Estimates, from a fitted model

Columns: ML-estimated static dielectric constant; ML-estimated bulk modulus [GPa]; ML-estimated Debye temperature [kelvins]
Ba2Co2O5, 15.7 102 327
Ag1 Ga2 O6 Ta1, 21.3 144 376
Cu3 Gd6 O16 Ru2, 19.9 156 377
PbZr₀.₂V₀.₈O₃, 65 63 289
Mg1 Nd2 O6 Sn1, 17.7 154 468
As4 Cl11 N3, 5.8 9.4 154
SrTi0.9Na0.1O3, 228 164 518
As1 Dy1 O6 Ti1, 17.1 145 492
Bi1 O1 P1 Zn1, 24.5 58 205
S4 Sn1 W1, 20.5 38.3 220
O3ZnZr, 22.3 176 503
Bi3 Ca4 O10 Pr1, 23.0 68 315
Ca₀.₅₂Sr₀.₄₈MnO₃, 37.1 169 574
Ge3H4ON2S, 8.5 17.6 259
CaY2PtO6, 15.1 160 427
monoclinic Co1 O10 P2 Ti2 (P2₁/c), 10.7 93 548